# Surrogate-model predictions for possibly hypothetical materials (not calculations)

the manganese scandium fluoride MnScF₃ [Ama2] was studied in ML-r2SCAN+U, where its largest sphere-integrated spin magnetic moment equals 4.16 μB.

the Sr-Co-Ga compound Sr₁₁Co₄Ga₉ [Cmmm] was studied in ML-DFT-r2SCAN, where its largest sphere-integrated spin magnetic moment equals 1.70 μB.

Within ML-r2SCAN+U, KCrTeO6 [P21/c] is found to have a largest sphere-integrated spin magnetic moment of 0.89 μB.

Ca2FeNi2 [P-6] was studied in ML-DFT-r2SCAN, where its largest sphere-integrated spin magnetic moment equals 2.86 μB.

Within ML-DFT-r2SCAN, ZrCrSi [P4/nmm] is found to have a largest sphere-integrated spin magnetic moment of 2.78 μB.

Mn₄P₆N₁₂O [P1] was studied in ML-DFT-r2SCAN, where its largest sphere-integrated spin magnetic moment equals 4.04 μB.

Li₃VFePO₈ [P1̄] was studied in ML-r2SCAN+U, where its largest sphere-integrated spin magnetic moment equals 3.97 μB.

Within ML-r2SCAN+U, the barium nickel palladium oxide Ba₂NiPdO₅ [Cmc2₁] is found to have a largest sphere-integrated spin magnetic moment of 1.51 μB.

Within ML-r2SCAN+U, GaV(PO₄)₂F₂ [P1̄] is found to have a largest sphere-integrated spin magnetic moment of 0.80 μB.

the barium iron iridium oxide Ba₄FeIrO₈ [Cmmm] was studied in ML-r2SCAN+U, where its largest sphere-integrated spin magnetic moment equals 3.90 μB.

Within ML-DFT-r2SCAN, the Pu-Ni-Y compound PuNiY [P6̄2m] is found to have a largest sphere-integrated spin magnetic moment of 4.52 μB.

the vanadium palladium germanide VPdGe [Pnma] was studied in ML-DFT-r2SCAN, where its largest sphere-integrated spin magnetic moment equals 2.00 μB.

the strontium nickel oxide Sr₈Ni₄O₁₅ [Pmmm] was studied in ML-DFT-r2SCAN, where its largest sphere-integrated spin magnetic moment equals 0.79 μB.

the vanadium iron silicide VFe₂Si₆ [C222] was studied in ML-DFT-r2SCAN, where its largest sphere-integrated spin magnetic moment equals 0.69 μB.

Within ML-DFT-r2SCAN, the Np-Sc compound NpSc₄ [P4/mbm] is found to have a largest sphere-integrated spin magnetic moment of 3.28 μB.

Ca2Fe5Ge4 [P-1] was studied in ML-DFT-r2SCAN, where its largest sphere-integrated spin magnetic moment equals 2.83 μB.